These calculated values have been blurred a little, so none is exact

| crystal | space group | system | theory | remark | result |
|---|---|---|---|---|---|
| HfO2 | Pca21 | one H atom in an interstitial position and a single N atom replacing O side by side | approximate HSE06 | - | binding energy (positive if they attract) (N_O(+1) + H_i(+1) → N_O–H_i(+2)) 0.42 eV |
| hexagonal GaN | - | S_N-F_i pair | approximate HSE06 | the host may rearrange around S_N–F_i(+2); F_i can rearrange into a lower defect | binding energy when E_F lies at the valence band's top -0.11 eV |
| β-Ga2O3 | - | Al on Ga's site next to N on O's site | approximate HSE06 | - | binding energy of the pair in charge state 0 -0.04 eV |